Machine-learning estimates, not calculations

film of CuAl(10-1) [C2/m] on BaAgSb(10-12) [P6₃/mmc] by estimated r²SCAN+rVV10 (remark: this method failed a lab check: work of separation) -> work of separation W_sep 1.51 J/m²